Machine-learning estimates for possibly hypothetical materials (not calculations):

Ca4Bi2O9 (space group R-3c) / ML-HSE / predicted minimum vertical band gap in the presence of SOC: 3.04 eV
Na2Al5AgTe10 (space group P312) / ML-r2SCAN+rVV10 / predicted minimum vertical band gap in the presence of SOC: 1.08 eV
Ca2LaFeTe4 (space group P2/m) / ML-HSE / predicted minimum vertical band gap in the presence of SOC: 1.13 eV
ErBi2O4F (space group P4/mmm) / ML-HSE (remark: 4f levels left out) / predicted minimum vertical band gap in the presence of SOC: 2.59 eV
Sr4SbAsO (space group I4mm) / ML-HSE / predicted minimum vertical band gap in the presence of SOC: 1.61 eV
NaTlGa2Cl8 (space group R-3) / ML-r2SCAN+rVV10 / predicted minimum vertical band gap in the presence of SOC: 4.95 eV
TlAg2SbCl6 (space group R3) / ML-HSE / predicted minimum vertical band gap in the presence of SOC: 3.63 eV
CsTlBeI4 (space group P21/m) / ML-r2SCAN+rVV10 / predicted minimum vertical band gap in the presence of SOC: 3.27 eV